Surrogate-model predictions for possibly hypothetical materials:

Compound	Symmetry	Case	Theory	Surface energy [J/m²]
Ca2O4Zr (041) surface	Pbam, No. 55	-	ML-r2SCAN meta-GGA	1.15
AuScSnSeS2	P321	(10-10) surface	ML-r2SCAN meta-GGA	0.30